Estimated by a model fitted to DFT

Compound & Symmetry & Case & Functional & Remark & Result \\
\hline
α-Al2O3 & R-3c & Li on Al's site next to Ti on Al's site & surrogate DFT-HSE06 & - & binding energy (positive if they attract) (Li_Al(-2) + Ti_Al(0) → Li_Al–Ti_Al(-2)) 0.21 eV \\
monoclinic HfO$_{2}$ & P2$_{1}$/c & nearest-neighbor Na$_{\mathrm{i}}$–Na$_{\mathrm{Hf}}$ pair & surrogate DFT-HSE06 & shallow levels aren't counted & transition level above valence band (0/-2) 1.37 eV \\